{"formula": "TlBi₂CF₁₁", "sg": "P6₃/m, hexagonal", "xc": "ML-r²SCAN", "mean electron mass [electron masses]": 1.62}
{"formula": "zinc selenide (110) covered by AuCu", "xc": "ML-r²SCAN", "interface energy [J/m²]": 0.97}
{"formula": "K₂RbSn₂Br₇", "sg": "I4/mmm, tetragonal", "xc": "ML-r2SCAN+rVV10", "hole mass [m_e]": 0.166}
{"formula": "Y₃GaO₆(110) surface", "sg": "Cmc2₁, orthorhombic", "xc": "ML-r²SCAN", "ionization potential [eV]": 5.58}
{"formula": "In0.4375Al0.25Ga0.3125As0.625P0.375/In0.25Al0.75Sb on InP(001)", "xc": "ML-HSE06 with spin–orbit coupling", "remark": "this method failed a lab check", "electron barrier from the first layer into the second [eV]": 0.40}
{"formula": "Cmcm BaPdS₂ (110)/I4/mmm bismuth oxyselenide (101), lattice match 2", "xc": "ML-r2SCAN+rVV10", "remark": "this method failed a lab check", "work of separation [J/m²]": 0.60}
{"formula": "LaInO3", "sg": "P63cm", "case": "In and La on each other's sites, charge: 0", "xc": "ML-r²SCAN", "energy to exchange two nearby atoms [eV]": 1.30}
{"formula": "NaZn₂GaSe₄(101) surface", "sg": "I4̄2m, tetragonal", "xc": "ML-r²SCAN", "ionization potential [eV]": 5.37}
{"formula": "Fm3̄m rubidium hexachloroplumbate (110)/R3̄m RbErS₂ (101̄1) interface, lattice match 2", "xc": "ML-r2SCAN+rVV10 with HSE06 band edges", "remark": "4f levels left out", "valence offset (film less substrate) [eV]": -1.81}
{"formula": "amorphous tantalum magnesium hafnium oxide (Mg/(Ta+Mg+Hf) = 0.26, Hf/(Ta+Mg+Hf) = 0.22)", "xc": "ML-r2SCAN+rVV10", "remark": "a learned potential made the glass", "formation energy [eV/atom]": -3.19}
{"formula": "IrZrSe₃", "sg": "C2, monoclinic", "xc": "ML-HSE06", "predicted band gap [eV]": 0.19}
{"formula": "MnTe", "sg": "F4̄3m, cubic", "case": "at 300 K", "xc": "ML-r2SCAN+rVV10", "isotopically pure lattice thermal conductivity [W/(m K)]": 9.1}
{"formula": "In₃Te₃I(111) surface", "sg": "Pnma, orthorhombic", "xc": "ML-r2SCAN+rVV10", "surface energy [J/m²]": 0.36}
{"formula": "SrMgAu₂Sn₂", "sg": "P3̄m1, trigonal", "xc": "ML-r²SCAN", "energy of formation [eV per atom]": -0.57}
{"formula": "Na₃Bi₂ScSe₆", "sg": "C2/m, monoclinic", "xc": "ML-r2SCAN+rVV10", "mean lattice thermal conductivity with one isotope of each element at 300 K by the Boltzmann equation in r2SCAN [W/(m K)]": 1.48}
{"formula": "C₄H₄AgN₃O₂", "sg": "Pca2₁, orthorhombic", "xc": "ML-HSE06", "predicted band gap [eV]": 4.10}